Machine-learning estimates, not calculations

With ML-predicted r2SCAN+rVV10, we obtain for Ag2O3(010)/RbLaO2(10-14) an interfacial work of separation of 1.66 J m⁻².

Calculations on Pm-3m NdB6(111) on Fm-3m Au(111) with ML-predicted r2SCAN+rVV10 yield an interfacial work of separation of 1.92 J m⁻².

With ML-predicted r2SCAN+rVV10, we obtain for Fe4N(110)/ScAuSn(110) (remark: this method failed a lab check: work of separation) an interfacial work of separation of 2.62 J m⁻².

With ML-predicted r2SCAN+rVV10, we obtain for Ti2AlC(0001)/Mg2Ge(111) (remark: this method failed a lab check: work of separation) an interfacial work of separation of 2.05 J m⁻².

With ML-predicted r2SCAN+rVV10, we obtain for TaO2(100)/ZrC(100) an interfacial work of separation of 1.62 J m⁻².

Calculations on Pt(100)/hexagonal Co(10-10) with ML-predicted r2SCAN+rVV10 yield an interfacial work of separation of 4.44 J m⁻².

With ML-predicted r2SCAN+rVV10, we obtain for the O-terminated delafossite-structured PtCoO2(0001)/V(110) interface (remark: this method has passed no lab check, and failed one on pairs that react) an interfacial work of separation of 6.21 J m⁻².

With ML-predicted r2SCAN+rVV10, we obtain for HfSiS(001)/Ag2BaSnS4(001) (remark: this method failed a lab check: work of separation) an interfacial work of separation of 0.37 J m⁻².

With ML-predicted r2SCAN+rVV10, we obtain for Pm-3m PrCd(100) on Pm-3m NbO(100) an interfacial work of separation of 2.4 J m⁻².

Calculations on Ni3Sn4(001)/Ti2AlC(0001) with ML-predicted r2SCAN+rVV10 yield an interfacial work of separation of 3.74 J m⁻².

Calculations on I4/m Ti5Te4(110) on P-3m1 SrMg2Sb2(10-11) with ML-predicted r2SCAN+rVV10 (remark: this method failed a lab check: work of separation) yield an interfacial work of separation of 0.52 J m⁻².

Calculations on CoGe2(110)/WC(10-10) with ML-predicted r2SCAN+rVV10 yield an interfacial work of separation of 3.55 J m⁻².

With ML-predicted r2SCAN+rVV10, we obtain for the rock salt-structured BaO(110)/Ce(111) interface (remark: this method failed a lab check: a work of adhesion's change between two substrates) an interfacial work of separation of 1.67 J m⁻².

With ML-predicted r2SCAN+rVV10, we obtain for ErMg(110)/RbAlF4(100) (remark: this method failed a lab check: work of separation) an interfacial work of separation of 0.97 J m⁻².

With ML-predicted r2SCAN+rVV10, we obtain for NbTe2(20-1)/Sr3SiO(100) (remark: this method failed a lab check: work of separation) an interfacial work of separation of 1.03 J m⁻².

Calculations on YB12(111)/Sr3P2O8(0001) with ML-predicted r2SCAN+rVV10 (remark: this method failed a lab check: work of separation) yield an interfacial work of separation of 0.52 J m⁻².

Calculations on MgAg(100)/YSi(111) with ML-predicted r2SCAN+rVV10 yield an interfacial work of separation of 1.73 J m⁻².

With ML-predicted r2SCAN+rVV10, we obtain for PtTe(0001)/AuZn(110) an interfacial work of separation of 0.97 J m⁻².

With ML-predicted r2SCAN+rVV10, we obtain for Pd(111)/In(001) an interfacial work of separation of 3.13 J m⁻².

With ML-predicted r2SCAN+rVV10, we obtain for PaAs(100)/RuO2(100) an interfacial work of separation of 4.3 J m⁻².

With ML-predicted r2SCAN+rVV10, we obtain for Fe3Si(111)/TiSe2(0001) an interfacial work of separation of 1.61 J m⁻².

With ML-predicted r2SCAN+rVV10, we obtain for the antifluorite-structured Li2O(111)/Nb(110) interface (remark: this method failed a lab check: a work of adhesion's change between two substrates) an interfacial work of separation of 0.66 J m⁻².

With ML-predicted r2SCAN+rVV10, we obtain for Ti2GaN(0001)/PdGa(100) an interfacial work of separation of 3.74 J m⁻².

With ML-predicted r2SCAN+rVV10, we obtain for ZrB2(10-11)/Pt3Ge(112) an interfacial work of separation of 4.09 J m⁻².

With ML-predicted r2SCAN+rVV10, we obtain for Ba2Nb5O9(001)/MnAs(10-10) an interfacial work of separation of 0.82 J m⁻².

Calculations on Al(001) on CoSi(110) (FeSi structure) with ML-predicted r2SCAN+rVV10 (remark: this method has passed no lab check, and failed one on pairs that react) yield an interfacial work of separation of 2.43 J m⁻².

With ML-predicted r2SCAN+rVV10, we obtain for Ni(001) on Ta-ended TaN(0001) (tungsten carbide structure) (remark: this method has passed no lab check, and failed one on pairs that react) an interfacial work of separation of 6.16 J m⁻².

With ML-predicted r2SCAN+rVV10, we obtain for TaRuSb(110)/TmNiSb(110) an interfacial work of separation of 3.68 J m⁻².

With ML-predicted r2SCAN+rVV10, we obtain for the C40-structured TaSi2(0001)/Cr(110) interface (remark: this method has passed no lab check, and failed one on pairs that react) an interfacial work of separation of 4.59 J m⁻².

Calculations on Ir(111)/LuPd(100) with ML-predicted r2SCAN+rVV10 yield an interfacial work of separation of 5.02 J m⁻².

With ML-predicted r2SCAN+rVV10, we obtain for TcP3(100)/Si2N2O(110) an interfacial work of separation of 1.53 J m⁻².

Calculations on PbBr2(001)/GaF3(01-12) with ML-predicted r2SCAN+rVV10 yield an interfacial work of separation of 0.29 J m⁻².